## In0.125Ga0.875As/Zn0.3125Mg0.6875S0.875Se0.125 heterojunction on a (001) GaAs substrate
ML-HSE06 with spin–orbit coupling results
remark: this method failed a lab check
valence-band edge of the first layer above that of the second layer: 2.08 eV

## In0.25Ga0.75P/Al0.625Ga0.375As0.5P0.5 heterojunction on a (001) GaP substrate
ML-HSE06 with spin–orbit coupling results
remark: this method failed a lab check
valence-band edge of the first layer above that of the second layer: 0.09 eV

## ZnS0.6875Te0.3125/Hg0.25Zn0.75S heterojunction on a (001) InP substrate
ML-HSE06 with spin–orbit coupling results
remark: this method failed a lab check
valence-band edge of the first layer above that of the second layer: 0.54 eV

## GaAs0.625P0.375/Al0.1875Ga0.8125As heterojunction on a (001) InP substrate
ML-HSE06 with spin–orbit coupling results
remark: this method failed a lab check
valence-band edge of the first layer above that of the second layer: 0.04 eV

## In0.625Ga0.375As0.9375P0.0625/AlAs0.0625P0.9375 heterojunction on a (001) InP substrate
ML-HSE06 with spin–orbit coupling results
remark: this method failed a lab check
valence-band edge of the first layer above that of the second layer: 0.58 eV

## Ge/Si0.5Ge0.5 heterojunction on a (001) GaAs substrate
ML-HSE06 with spin–orbit coupling results
remark: this method failed a lab check
valence-band edge of the first layer above that of the second layer: 0.35 eV

## Al0.75Ga0.25As0.1875Sb0.8125/InAs0.75Sb0.25 heterojunction on a (001) GaSb substrate
ML-HSE06 with spin–orbit coupling results
remark: this method failed a lab check
valence-band edge of the first layer above that of the second layer: -0.06 eV

## InAs/In0.6875Al0.3125As0.375Sb0.625 on InAs0.4375P0.5625(001)
ML-HSE06 with spin–orbit coupling results
remark: this method failed a lab check
valence-band edge of the first layer above that of the second layer: -0.48 eV

## ZnO/Al0.0625Ga0.9375N heterojunction on a (10−10) Al0.1875Ga0.8125N substrate
ML-HSE06 with spin–orbit coupling results
remark: this method failed a lab check
valence-band edge of the first layer above that of the second layer: 0.13 eV

## GaP/In0.0625Al0.3125Ga0.625P heterojunction on a (110) GaAs substrate
ML-HSE06 with spin–orbit coupling results
remark: this method failed a lab check
valence-band edge of the first layer above that of the second layer: 0.19 eV

## In0.125Al0.875As/In0.625Ga0.375As heterojunction on a (001) GaAs substrate
ML-HSE06 with spin–orbit coupling results
remark: this method failed a lab check
valence-band edge of the first layer above that of the second layer: -0.64 eV

## Al0.0625Ga0.9375As0.0625Sb0.9375/AlAs0.125Sb0.875 heterojunction on a (001) GaSb substrate
ML-HSE06 with spin–orbit coupling results
remark: this method failed a lab check
valence-band edge of the first layer above that of the second layer: 0.48 eV